Learned estimates of DFT results for real and hypothetical materials (not simulated directly)

ML-r2SCAN gives a neutral Sb vacancy in Ti3AuSb5 [P21/m] (Sb-rich) an E_form of 1.0 eV.